Predictions of a model fitted to DFT for materials that may not exist (not calculations).

Q: What does ML-r²SCAN give for amorphous SiO2/HfO2 with an oxide layer of 75% Li and 25% Nb (remark: a learned potential made the glass; this method failed a lab check; the HfO2 is largely crystalline)?
A: The threshold shift is -0.805 V.

Q: What does ML-r²SCAN give for amorphous SiO2/HfO2 with an oxide layer of 50% Pa and 50% Ba (remark: a learned potential made the glass; this method failed a lab check; the HfO2 is largely crystalline)?
A: The threshold shift is -0.695 V.

Task: estimate the ML-r²SCAN result for amorphous SiO2/HfO2 with an oxide layer of 75% Tm and 25% W (remark: a learned potential made the glass; this method failed a lab check; the HfO2 is largely crystalline).
Answer: threshold shift -0.142 V

Q: What does ML-r²SCAN give for a-SiO2/a-HfO2 (oxide layer: 50% Ca + 50% Li) (remark: a learned potential made the glass; this method failed a lab check; the HfO2 is largely crystalline)?
A: The threshold shift is -0.865 V.

Task: estimate the ML-r²SCAN result for a-SiO2/a-HfO2 (oxide layer: 75% Sn + 25% Tm) (remark: a learned potential made the glass; this method failed a lab check; the HfO2 is largely crystalline).
Answer: threshold shift -0.065 V

Task: estimate the ML-r²SCAN result for a-SiO2/a-HfO2 (oxide layer: 75% Al + 25% P) (remark: a learned potential made the glass; this method failed a lab check; the HfO2 is largely crystalline).
Answer: threshold shift 0.055 V

Q: What does ML-r²SCAN give for a-SiO2/a-HfO2 (oxide layer: 75% Tl + 25% U) (remark: a learned potential made the glass; this method failed a lab check; the HfO2 is largely crystalline)?
A: The threshold shift is -0.828 V.

Task: estimate the ML-r²SCAN result for amorphous SiO2/HfO2 with an oxide layer of 50% Be and 50% La (remark: a learned potential made the glass; this method failed a lab check; the HfO2 is largely crystalline).
Answer: threshold shift -0.354 V